Estimated by a model fitted to DFT

When vacancy-mediated zinc diffusion on the zirconium sublattice in monoclinic zirconium oxide (charge state -6) is calculated with ML-HSE06 hybrid DFT, the migration barrier is 2.18 eV. We ran ML-predicted HSE06 hybrid DFT on Si migration by the vacancy mechanism in HfO2 [P21/c] (monoclinic, on O's site, paired with a vacancy of O, charge 0) and found that its migration barrier is 2.88 eV. We ran ML-estimated HSE06 hybrid DFT on Inᵢ migration in diamond-cubic silicon (charge state -1) and found that its migration barrier is 1.15 eV. When vacancy-mediated silicon diffusion on the zinc sublattice in zinc blende ZnS (charge state -2) is calculated with surrogate r2SCAN meta-GGA, the migration barrier is 1.76 eV. We ran surrogate r2SCAN meta-GGA on Ta migration by the interstitial mechanism in GaP [F-43m] (zinc-blende, charge 0) and found that its migration barrier is 1.7 eV. We ran ML-HSE06 hybrid DFT on Nᵢ migration in 4H-silicon carbide (charge state +1) and found that its migration barrier is 2.59 eV. We ran ML-estimated HSE06 hybrid DFT on Ptᵢ migration in ordered zinc blende In₀.₅Ga₀.₅As (charge state +2) and found that its migration barrier is 0.85 eV. We ran ML-r2SCAN meta-GGA on vacancy-mediated copper diffusion on the nitrogen sublattice in WC-type tantalum mononitride and found that its migration barrier is 4.59 eV. We ran ML-r2SCAN meta-GGA on Nbᵢ migration in orthorhombic disilicon dinitride oxide (charge state +3) and found that its migration barrier is 1.16 eV. When Co migration by the interstitial mechanism in GaAs [F-43m] (zinc-blende, charge +2) is calculated with ML-r2SCAN meta-GGA, the migration barrier is 0.5 eV. We ran ML-r2SCAN meta-GGA on vacancy-mediated potassium diffusion on the calcium sublattice in fluorite-type calcium fluoride (charge state -3) and found that its migration barrier is 2.24 eV. When Asᵢ migration in ordered crystalline IGZO (charge state -1) is calculated with ML-r2SCAN meta-GGA, the migration barrier is 0.73 eV. When vacancy-mediated tin diffusion on the carbon sublattice in rock salt titanium monocarbide is calculated with estimated r2SCAN meta-GGA, the migration barrier is 5.38 eV. We ran ML-HSE06 hybrid DFT on vacancy-mediated niobium diffusion on the zinc sublattice in zinc blende ZnSe (charge state -2) and found that its migration barrier is 1.63 eV. We ran ML-r2SCAN meta-GGA on N migration by the interstitial mechanism in SnO2 [P42/mnm] (rutile, charge -1) and found that its migration barrier is 1.57 eV. We ran ML-HSE06 hybrid DFT on Mgᵢ migration in zinc blende ZnTe (charge state +2) and found that its migration barrier is 0.85 eV. When Ptᵢ migration in rutile germanium oxide (charge state 0) is calculated with ML-estimated r2SCAN meta-GGA, the migration barrier is 0.81 eV. When Reᵢ migration in zircon-type ZrSiO₄ (charge state +2) is calculated with surrogate r2SCAN meta-GGA, the migration barrier is 1.29 eV. When Sc migration by the vacancy mechanism in Co [P63/mmc] (hcp, on Co's site, paired with a vacancy of Co) is calculated with ML-estimated r2SCAN meta-GGA, the migration barrier is 1.09 eV. When vacancy-mediated lutetium diffusion on the magnesium sublattice in rock salt magnesia (charge state -1) is calculated with ML-estimated r2SCAN meta-GGA, the migration barrier is 3 eV. When Cᵢ migration in θ-aluminium oxide (charge state +4) is calculated with ML-r2SCAN meta-GGA, the migration barrier is 1.77 eV. We ran ML-predicted r2SCAN meta-GGA on Mn migration by the interstitial mechanism in Cu2O [Pn-3m] (cuprite, charge +4) and found that its migration barrier is 0.85 eV. When Auᵢ migration in β-gallia (charge state -1) is calculated with ML-estimated HSE06 hybrid DFT, the migration barrier is 0.8 eV. When Ti migration by the interstitial mechanism in C [Fd-3m] (diamond-cubic, charge +1) is calculated with surrogate r2SCAN meta-GGA, the migration barrier is 2.11 eV.